These calculated values have been blurred a little, so none is exact

- h-BN, Mg_B-O_N complex: approximate HSE06 fixed-charge binding energy for Mg_B(0) + O_N(+1) → Mg_B–O_N(+1) 2.46 eV
- hexagonal La2O3 (P-3m1), Zr on La's site next to a vacancy of La: approximate HSE06 (remark: the host may rearrange around Zr_La–v_La(-4); Zr_La–v_La(-4) may not be converged) binding energy (positive if they attract) (Zr_La(-1) + v_La(-3) → Zr_La–v_La(-4)) 0.23 eV
- Hf0.5Zr0.5O2 in hafnia's polar orthorhombic form, with Hf and Zr in alternate (001) planes, F_O-W_Hf complex: approximate HSE06 defect-pair binding energy for F_O(+1) + W_Hf(-2) → F_O–W_Hf(-1) 0.96 eV
- monoclinic HfO2, extra, interstitial Cu atom beside In in place of one Hf atom: approximate HSE06 (remark: the host may rearrange around In_Hf–Cu_i(-2)) pair binding energy (In_Hf(-1) + Cu_i(-1) → In_Hf–Cu_i(-2)) -0.02 eV